Surrogate-model predictions for possibly hypothetical materials

ML-r2SCAN+U predicts that Co3NiMgO8 (space group R-3) has a phonon free energy Fph(50 K) of 79.5 meV atom⁻¹. ML-r2SCAN+U gives Ruddlesden–Popper FeSr2O3F a phonon free energy Fph(50 K) of 50.0 meV atom⁻¹. ML-r²SCAN predicts that GaNaK2O3 (space group Cmme) has a phonon free energy Fph(50 K) of 48.5 meV atom⁻¹. ML-r²SCAN predicts that Na2Hf9Ni2Sn3C7 (space group Fmm2) has a phonon free energy Fph(50 K) of 49.5 meV atom⁻¹. ML-r2SCAN+rVV10 predicts that RhInCl6 (space group C2/m) has a phonon free energy Fph(50 K) of 35.3 meV atom⁻¹. ML-r²SCAN gives V2S11Se2 (space group C2/c) a phonon free energy Fph(50 K) of 45.1 meV atom⁻¹. ML-r2SCAN+rVV10 predicts that Fe2V (space group C2/m) has a phonon free energy Fph(50 K) of 41.2 meV atom⁻¹. ML-r2SCAN+U predicts that FeLiCs2F6 (space group Fm-3m) has a phonon free energy Fph(50 K) of 39.8 meV atom⁻¹. ML-r2SCAN+rVV10 gives Ga2InCrAl2Se10 (space group P21) a phonon free energy Fph(50 K) of 30.6 meV atom⁻¹. ML-r2SCAN+rVV10 gives Hg2CdTe6 (space group C2/m) a phonon free energy Fph(50 K) of 12.8 meV atom⁻¹. ML-r2SCAN+rVV10 predicts that IrLa4PS2 (space group P2/m) has a phonon free energy Fph(50 K) of 25.8 meV atom⁻¹. ML-r²SCAN predicts that GaCo4Mn3 (space group I4/mmm) has a phonon free energy Fph(50 K) of 41.8 meV atom⁻¹.